Surrogate-model predictions

crystal & theory & remark & work of separation per unit area [J m-2] \\
\hline
CoAl(110) on top of perovskite CaSnO3(100) & estimated r²SCAN+rVV10 & this method failed a lab check: work of separation & 2.44 \\